{"compound": "TlPCl4", "space_group": "C2/c", "method": "ML-r²SCAN+rVV10", "electron effective mass for density of states calculations [m₀]": 2.39}
{"compound": "CsLa2AgS4", "space_group": "Pc", "method": "ML-r²SCAN+rVV10", "electron effective mass for density of states calculations [m₀]": 1.54}
{"compound": "triclinic C14H11TaO2", "space_group": "P-1", "method": "ML-r²SCAN+rVV10", "electron effective mass for density of states calculations [m₀]": 6.9}
{"compound": "cubic RuTl2F6", "space_group": "Fm-3m", "method": "ML-r²SCAN+rVV10", "electron effective mass for density of states calculations [m₀]": 19.4}
{"compound": "monoclinic Cr4Bi3NdO12", "space_group": "Pm", "method": "ML-r²SCAN+U", "electron effective mass for density of states calculations [m₀]": 1.64}
{"compound": "monoclinic Sr2Sb2O7 (strontium pyroantimonate)", "space_group": "P2_1", "method": "ML-DFT-r2SCAN", "electron effective mass for density of states calculations [m₀]": 0.40}
{"compound": "orthorhombic TcI2F2", "space_group": "Immm", "method": "ML-r²SCAN+rVV10", "electron effective mass for density of states calculations [m₀]": 5.5}
{"compound": "monoclinic Sn3Ba4O10", "space_group": "Cc", "method": "ML-DFT-r2SCAN", "electron effective mass for density of states calculations [m₀]": 0.37}
{"compound": "monoclinic C10H18P2Sn", "space_group": "C2/c", "method": "ML-r²SCAN+rVV10", "electron effective mass for density of states calculations [m₀]": 1.83}
{"compound": "trigonal PuLi2Br6", "space_group": "P-31m", "method": "ML-r²SCAN+rVV10", "electron effective mass for density of states calculations [m₀]": 13.5}
{"compound": "triclinic C10H12CuN4O6S2", "space_group": "P-1", "method": "ML-r²SCAN+rVV10", "electron effective mass for density of states calculations [m₀]": 12.3}
{"compound": "monoclinic TaBe2Ba3O9", "space_group": "C2/m", "method": "ML-r²SCAN+U", "electron effective mass for density of states calculations [m₀]": 4.7}
{"compound": "monoclinic YNaLi2I6", "space_group": "C2", "method": "ML-r²SCAN+rVV10", "electron effective mass for density of states calculations [m₀]": 3.2}
{"compound": "hexagonal ThOF4", "space_group": "P6_3/m", "method": "ML-r²SCAN+rVV10", "electron effective mass for density of states calculations [m₀]": 25.8}
{"compound": "cubic PbRhTlKF8", "space_group": "Fm-3m", "method": "ML-DFT-r2SCAN", "electron effective mass for density of states calculations [m₀]": 10.4}
{"compound": "Ag2BeGeO4", "space_group": "Pc", "method": "ML-DFT-r2SCAN", "electron effective mass for density of states calculations [m₀]": 0.33}
{"compound": "orthorhombic MoMgY2O6", "space_group": "Pnnm", "method": "ML-DFT-r2SCAN", "electron effective mass for density of states calculations [m₀]": 7.4}
{"compound": "orthorhombic YLa3Ac8Na12S24", "space_group": "Pnma", "method": "ML-r²SCAN+rVV10", "electron effective mass for density of states calculations [m₀]": 1.45}
{"compound": "rhombohedral Ir2K3H9", "space_group": "R-3c", "method": "ML-DFT-r2SCAN", "electron effective mass for density of states calculations [m₀]": 3.0}
{"compound": "orthorhombic K2CsI3", "space_group": "Immm", "method": "ML-DFT-r2SCAN", "electron effective mass for density of states calculations [m₀]": 0.35}
{"compound": "monoclinic Al2Fr9BAs3P3", "space_group": "Cc", "method": "ML-r²SCAN+rVV10", "electron effective mass for density of states calculations [m₀]": 0.31}
{"compound": "tetragonal Sn2CaSr3O8", "space_group": "P4mm", "method": "ML-r²SCAN+U", "electron effective mass for density of states calculations [m₀]": 0.39}
{"compound": "rhombohedral La2TeCl4", "space_group": "R-3m", "method": "ML-DFT-r2SCAN", "electron effective mass for density of states calculations [m₀]": 10.2}
{"compound": "tetragonal NbTi2LaSiO10", "space_group": "I4_122", "method": "ML-DFT-r2SCAN", "electron effective mass for density of states calculations [m₀]": 3.6}